Approximate values from a learned model for real and hypothetical materials (not simulated directly)

With ML-r2SCAN, we obtain for Y4Mg8Co27C9 (P4mm) an ω_p of 1.61 eV.
Calculations on calcium rhodium silicide (CaRh₃Si₂) (P6/mmm) with ML-PBEsol yield a G of 97 GPa.
Calculations on As₇Ga₆In₂P₃Pr₅ (I4/mmm) with ML-r2SCAN yield a heat of formation of -0.86 eV/atom.
With ML-r2SCAN, we obtain for paired Si-on-Ta and Ta-on-Si antisites in tantalum titanium zinc silicide (Ta₅Ti₅Zn₃Si₃) (P6₃mc) (charge: 0) a formation energy of a close antisite pair of 1.84 eV.
Calculations on amorphous Ti0.9Tb0.1O1.95 on GaN with ML-r²SCAN with hybrid band edges (remark: a learned potential made the glass; this method failed a lab check; 4f levels left out) yield a CBO (Ti₀.₉Tb₀.₁O₁.₉₅ relative to GaN) of 0.66 eV.
Calculations on amorphous HfTiSiZrOx (Hf:Ti:Si:Zr = 44:26:17:13) with ML-r²SCAN with HSE06's shift (remark: a learned potential made the glass; this method failed a lab check) yield an estimated optical band gap E_g from the Tauc plot of 4.39 eV.
Calculations on the (2 1 1) surface of niobium cobalt silicide (Nb₄Co₄Si₇) (I4/mmm) with ML-r2SCAN yield an electron work function of 4.48 eV.
With ML-r2SCAN, we obtain for the (011) surface of ZrTaV2P7 (C2221) a γ_surf of 1.39 J/m2.
Calculations on MoSSe monolayer (S side down) supported on NbS₂ with ML-r²SCAN+rVV10 yield an unrelaxed W_sep of 0.34 J/m2.
With ML-r²SCAN+rVV10 with HSE06 band edges, we obtain for Sb₂Te₃ monolayer supported on Zr (0001) (remark: this method failed a lab check) an n-SBH of -0.14 eV.
Calculations on bilayer LaHBr₂ with ML-r²SCAN+rVV10 (remark: this method failed a lab check) yield a work of adhesion of 0.212 J/m2.
With ML-r2SCAN, we obtain for a Vac_C⁰ center in CLa₆Se₅ (C2/m) (carbon-rich environment) a formation energy of 1.68 eV.